Approximate values: calculated results with some random noise added.

With the approximate HSE functional, the binding energy (positive if they attract) (between neutral defects) for the (N_O–Zn_Ga) defect complex in β-gallium oxide works out to 0.98 eV.
Within approximate r2SCAN+rVV10 with HSE06 band edges, the electron barrier for Pt(001) on ZnTiO3(10−14) (ilmenite structure) comes to about 2.5 eV.
The value we adopt for the approximate HSE binding energy (positive if they attract) (between neutral defects) of Lu on Hf's site next to Y on Hf's site in monoclinic HfO2 (P21/c) is about 1.1 eV.
Method: approximate HSE; property: binding energy (positive if they attract) (between neutral defects); structure: Al on Ga's site next to Zn on Ga's site in wurtzite GaN (P63mc); value: -0.29 eV.
Turning to 1L Bi2Te3 in contact with TaN(100), the approximate r2SCAN+rVV10 unrelaxed work of separation amounts to 1.51 J/m².
The approximate dielectric-dependent hybrid + SOC functional places the electron barrier from the first layer into the second for a β-Al1.25In0.25Ga0.5O3/β-Al0.5Ga1.5O3 heterostructure, (001) orientation, at the in-plane lattice constant of β-Al1.25In0.25Ga0.5O3 at about -0.4 eV.
Approximate r²SCAN migration barrier (along [0 0 1]) for Br migration by the interstitial mechanism in GeO2 (P42/mnm, rutile, charge +1): 0.93 eV.
When Ge on (110) Si with Mg substitution for either Ge or Si at the interface (1.59×10¹⁴ per cm²) is treated with approximate r²SCAN, the segregation energy (from the interior of Si) is -0.97 eV.
We consider B_Al or B_Ga at the AlAs/GaAs(001) interface (1.56×10¹⁴ per cm²), for which the approximate HSE segregation energy (from the interior of GaAs) is -0.03 eV.
When the (S_P–Se_P) defect complex in cubic indium phosphide (F-43m) is treated with approximate HSE, the binding energy (positive if they attract) (between neutral defects) is about 0.1 eV.
Note that the approximate r2SCAN (VASP, relaxed) segregation energy from the bulk for P for Si in plane 2 (site 1, with 2 Ge and 2 Si as neighbours) at a contact of amorphous Ti0.50(Si,Ge)0.50 on Si0.5Ge0.5, sample 14 is about -0.60 eV.
